Estimated by a model fitted to DFT

Substitutional I on the Si sublattice diffusing with a Si vacancy [0] in SiC [P63mc] (4H) was studied in ML-r2SCAN, where its kinetic barrier to long-range diffusion equals 4.36 eV.